Surrogate-model predictions

{"compound": "Im-3m Li(110) on Fd-3m Ti2C(110)", "method": "ML-estimated r2SCAN+rVV10", "interface separation energy [J/m²]": 2.62}
{"compound": "MgAl2O4 (110) (Fd-3m)/PtP2 (110) (Pa-3) interface", "method": "ML-estimated r2SCAN+rVV10", "interface separation energy [J/m²]": 1.34}
{"compound": "CuPd (110) bonded to MgO (001)", "method": "ML-estimated r2SCAN+rVV10", "remark": "this method failed a lab check: a work of adhesion's change between two substrates", "work of interfacial separation per unit area [J/m²]": 0.98}
{"compound": "Mo3Si (110) (Pm-3n)/ErNiSb (110) (F-43m) interface", "method": "ML-estimated r2SCAN+rVV10", "remark": "this method failed a lab check: work of separation", "interface separation energy [J/m²]": 3.08}
{"compound": "YbIn (111) (Pm-3m)/Ni2In3 (10-10) (P-3m1) interface", "method": "ML-estimated r2SCAN+rVV10", "interface separation energy [J/m²]": 2.46}
{"compound": "W (100) (Pm-3n)/Cs2O (0001) (R-3m) interface", "method": "ML-estimated r2SCAN+rVV10", "remark": "this method failed a lab check: work of separation", "interface separation energy [J/m²]": 0.61}
{"compound": "P-4m2 AlGaAs2(100) [zincblende (110)] on P63/mmc CaIn2P2(10-10)", "method": "ML-estimated r2SCAN+rVV10", "interface separation energy [J/m²]": 0.97}
{"compound": "RuB2 (110) (Pmmn)/Ag2ZnSnS4 (001) (I-42m) interface", "method": "ML-estimated r2SCAN+rVV10", "remark": "this method failed a lab check: work of separation", "interface separation energy [J/m²]": 1.09}